## Li3In2GaSe6 (space group C2, no. 5)
ML-r2SCAN+rVV10 shifted to the HSE06 gap results
refractive index n (λ = 589 nm): 2.51

## Mg2Sc4Fe2Sn4P4O29 (space group P1, no. 1)
ML-r2SCAN+U shifted to the HSE06 gap results
refractive index n (λ = 589 nm): 1.86

## Lu3Zn3SnI5 (space group P321, no. 150)
ML-r2SCAN+rVV10 shifted to the HSE06 gap results
refractive index n (λ = 589 nm): 3.29

## Ca8As5Cl (space group I-4, no. 82)
ML-r2SCAN shifted to the HSE06 gap results
refractive index n (λ = 589 nm): 3.29